ZrB12(110)/RbTbSe2(10-11) interface by ML-r²SCAN+rVV10 (remark: this method failed a lab check) => work of separation 0.90 J/m²
orthorhombic BaMg2Ti2O7 in No. 44 by ML-HSE06 => electronic permittivity 4.25
orthorhombic Sc5Ge6Al in No. 71 by ML-r²SCAN => plasma frequency 4.01 eV
SiO2/AgMg interface by ML-r²SCAN (remark: a learned potential made the glass; this method failed a lab check) => effective work function 3.45 eV
KZr2AgGeTe6 in P-1 by ML-r²SCAN+rVV10 => shear modulus 14.8 GPa
orthorhombic Hf4RhN2 in No. 63, neutral rhodium vacancy, Rh-rich by ML-PBEsol => formation energy 3.15 eV
amorphous Ti48Se52 by ML-r²SCAN with HSE06's shift (remark: a learned potential made the glass; this method failed a lab check) => estimated Tauc gap 2.27 eV
Sc2GeTe in R-3m by ML-r²SCAN+rVV10 => estimated band gap 0.00 eV
Ba3Sr3Ti2Ga2N8 in P21/c by ML-r²SCAN => mean electron effective mass 1.34 electron masses
orthorhombic SrLaON in No. 57 by ML-r²SCAN => mean electron effective mass 0.57 electron masses
In0.5625Al0.4375Sb/InP heterostructure on InSb(001) by ML-HSE06 + SOC (remark: this method failed a lab check) => electron barrier from the first layer into the second -0.83 eV
rhombohedral SrYSe2 in No. 166 by ML-r²SCAN+rVV10 => bulk modulus 65 GPa